Machine-learning estimates, not calculations

[estimated r²SCAN+rVV10] cubic VFeSb(110)/tetragonal InGaP2(112) [zincblende (110)] interface: ideal work of separation = 2.53 J m⁻²
[estimated r²SCAN+rVV10] hexagonal CdS(10-10)/rhombohedral SmSI(0001) interface: ideal work of separation = 0.23 J m⁻²
[estimated r²SCAN+rVV10] Ibam SiSe2(110) on P213 ZrOS(100): ideal work of separation = 0.61 J m⁻²
[estimated r²SCAN+rVV10] orthorhombic perovskite SrNbO3(010)/orthorhombic YSi(111) interface: ideal work of separation = 1.8 J m⁻²